Machine-learning estimates for possibly hypothetical materials (not calculations).

With an ML model of a dielectric-dependent hybrid + SOC, we obtain for the LaScO3/Sr0.5Ca0.5Zr0.5Ti0.5O3 heterojunction grown on K0.5Ag0.5NbO3(001) (remark: this method failed a lab check) a hole barrier from the first layer into the second of 0.30 eV.
With ML-HSE06, we obtain for orthorhombic SbSe3Y in Cmc21 a predicted band gap of 1.42 eV.
With ML-PBEsol, we obtain for Sc6Ta6Al3As3C2 in P63/mmc a shear modulus of 91 GPa.
Calculations on amorphous Si37Ti35La28 oxynitride with 10% N with ML-r²SCAN (remark: a learned potential made the glass) yield a formation energy of -3.02 eV/atom.
With ML-r2SCAN+rVV10, we obtain for triclinic BiHP2S6 (101) in P-1 (from the bulk band edges) an ionization energy of 6.33 eV.
Calculations on amorphous B75Si13Mg12 oxynitride with 62% N with ML-r2SCAN+rVV10 (remark: a learned potential made the glass) yield a formation energy of -1.56 eV/atom.
Calculations on Ca on Ti's site in TiCaO3 in Ccce (in the growth that favours it most) with ML-r2SCAN+rVV10 with HSE06 band edges (remark: further charges may be stable) yield a formation energy with Fermi level in mid gap of 2.29 eV.
Calculations on the VNi2Ga/6H-SiC(000-1) interface with ML-r2SCAN with HSE06 band edges (remark: this method failed a lab check) yield an electron barrier of 1.06 eV.